# ML estimates for known or invented materials (not simulated directly)

## Sr8Sb4OF2 in I4/mmm, No. 139
ML-r²SCAN+rVV10 results
electron band mass: 0.34 m₀

## Y4Si3O12 in P-1, Y migration by the vacancy mechanism, charge: 3, path: the easiest
ML-HSE06 on a learned potential's paths results
migration energy: 2.30 eV

## Hf3BiIr2C9 in C2/c, No. 15
ML-HSE results
estimated Eg: 0.00 eV

## C13H9N2O3ReS in P-1
ML-r²SCAN results
E_form: -0.16 eV per atom

## TaN(10-11) (P-62m)/Ag2SiS3(001) interface
ML-r²SCAN+rVV10 with HSE06 band edges results
remark: this method failed a lab check
Schottky barrier to the conduction band: 0.81 eV

## Mg0.125Zn0.875O/In0.25Al0.5Ga0.25N on GaN(10−10)
ML-HSE06 + spin-orbit coupling results
remark: this method failed a lab check
conduction band offset ΔEc (positive if lower in Mg0.125Zn0.875O): 0.06 eV

## LuSi contact to H-terminated diamond(111)
ML-r²SCAN results
interfacial energy: 0.44 J m⁻²

## FrRbMgSn2S6 in P21, No. 4
ML-r²SCAN results
effective hole mass: 3.5 m₀

## Ca2PtGa6 in P-3m1, No. 164
ML-r²SCAN results
E_form: -0.55 eV per atom

## La3Y2 in P-3m1, No. 164
ML-r²SCAN results
estimated Eg: 0.00 eV

## BaZrGeO5 in C2/c, No. 15
ML-r²SCAN results
remark: without LO-TO splitting
highest-frequency Γ mode without LO–TO splitting: 845 cm⁻¹

## Ti3Au contact to 4H-SiC(000-1)
ML-r²SCAN with HSE06 band edges results
remark: this method failed a lab check
Schottky barrier to the conduction band: 1.04 eV

## La6Mg3Ge3Ir4Pt5 in Cmcm, No. 63
ML-r²SCAN results
incompressibility: 108 GPa

## FeCu3Sb8F48 in P-3m1, No. 164
ML-r²SCAN+U results
incompressibility: 27.6 GPa

## amorphous Y2O3-Nb2O5-SiO2 (29.1 mol% SiO2 and 17.1 mol% Nb2O5, balance Y2O3)
ML-r²SCAN with HSE06's shift results
remark: a learned potential made the glass; this method failed a lab check
estimated E_Tauc: 4.67 eV

## BaSnO3/BaGe0.5Sn0.5O3 heterostructure on BaSnO3(001)
an ML model of a dielectric-dependent hybrid + spin-orbit coupling results
remark: this method failed a lab check
conduction band offset ΔEc (positive if lower in BaSnO3): -1.01 eV